compound & symmetry & case & functional & remark & ionization potential [eV] \\
\hline
BaRa$_3$Sr$_8$Ge$_8$O$_{28}$ & P2$_1$/c & (100) facet & ML-r2SCAN & - & 5.60 \\
(NH$_3$OH)C$_3$H$_2$O$_2$N$_9$ & P1 & (10-1) facet & ML-r2SCAN & - & 6.30 \\
Ag$_2$TbBiTe$_4$ & P2/m & (31-1) facet & ML-r²SCAN+rVV10 & 4f levels left out & 4.81 \\
SmWO3N & P-1 & (-111) surface & ML-r2SCAN & 4f levels left out & 6.46 \\
La$_3$BiS$_6$ & R-3 & (11-20) facet & ML-r²SCAN+rVV10 & - & 5.07 \\
Ba3Mg5F16 & C2/c & (711) surface & ML-r²SCAN+rVV10 & - & 8.21 \\
Cu$_2$Ge$_2$Se$_3$O & Pmn2$_1$ & (010) facet & ML-r2SCAN & - & 4.96 \\
LuCdAsSe & Pnma & (101) surface & ML-r²SCAN+rVV10 & - & 4.89 \\
Li$_5$V$_4$O$_{12}$F & P2$_1$/c & (100) facet & ML-r2SCAN & - & 7.63 \\
YAlTeO$_6$ & P312 & (0001) facet & ML-r²SCAN+rVV10 & - & 5.18 \\
CSe2 & Cmce & (100) surface & ML-r²SCAN+rVV10 & - & 6.00 \\
RbEr$_2$Cu$_3$S$_5$ & Cmcm & (111) facet & ML-r2SCAN & 4f levels left out & 4.11 \\
KSc$_2$O$_2$N & P-3m1 & (0001) facet & ML-r²SCAN+rVV10 & - & 1.31 \\
Cu$_4$FeSi$_2$S$_7$ & Cc & (110) facet & ML-r2SCAN & - & 5.28 \\
Ge(AsO$_4$)F & P4/n & (001) facet & ML-r2SCAN & - & 9.37 \\
actinium iron gadolinium oxide Ac2FeGdO6 & R-3, rhombohedral & (10-14) face & ML-r²SCAN+U & - & 5.26 \\
SrO & I4/m & (120) surface & ML-r2SCAN & - & 3.32 \\
BiSb$_3$S$_6$ & R3m & (11-20) facet & ML-r²SCAN+rVV10 & - & 5.39 \\
Ca4Ta2O9 & P-3c1 & (0001) surface & ML-r2SCAN & - & 3.70 \\
CuCd$_2$AlTe$_4$ & I-42m & (101) facet & ML-r2SCAN & - & 5.15 \\
KFeO2 & I-42d & (110) surface & ML-r²SCAN+U+rVV10 & - & 4.36 \\
Mg$_5$VO$_6$ & P4/mmm & (211) facet & ML-r2SCAN & - & 2.17 \\
Cu$_2$CdGe$_3$S$_8$ & R-3m & (0001) facet & ML-r2SCAN & - & 5.24 \\
GeSbSe & C2/m & (11-1) facet & ML-r²SCAN+D4 & - & 4.86 \\
CuCrO$_2$ & C2/m & (001) facet & ML-r2SCAN & - & 4.65 \\
Li$_2$IrO$_3$ & C2/m & (001) facet & ML-r2SCAN & - & 2.66 \\
C$_6$H$_6$AgNO$_4$ & P2$_1$/c & (010) facet & ML-r²SCAN+rVV10 & - & 5.42 \\
ordered Rb$_2$Si$_{0.5}$Ge$_{0.5}$F$_6$ & R3m & (01-18) facet & ML-r2SCAN & - & 7.40 \\
Ac3AlO6 & Pnnm & (011) surface & ML-r2SCAN & - & 4.53 \\
LiSi$_2$P$_3$ & Cmc2$_1$ & (010) facet & ML-r2SCAN & - & 5.41 \\
O$_{10}$H$_{17}$ & P-1 & (111) facet & ML-r²SCAN+rVV10 & - & 5.68 \\
AgGa$_5$Se$_8$ & P-42m & (101) facet & ML-r2SCAN & - & 5.90 \\